{"formula": "S2H8Cl6CuNZr", "sg": "P21/c", "xc": "ML-r²SCAN+rVV10 shifted to the HSE06 gap", "predicted onset above band gap [eV]": 0.052}
{"formula": "PdPt2Cu", "sg": "R-3m", "xc": "ML-r2SCAN", "elastic constant (C33) [GPa]": 350}
{"formula": "BiAsO4", "sg": "Pnna", "case": "V_{As}[0], at the As-rich extreme", "xc": "ML-r2SCAN", "change of net moment [μB]": 0.98}
{"formula": "Cs3GaSe3", "sg": "P213", "case": "at 300 kelvin", "xc": "ML-r²SCAN+rVV10", "frequency below which heat is carried (50%) [cm-1]": 17.0}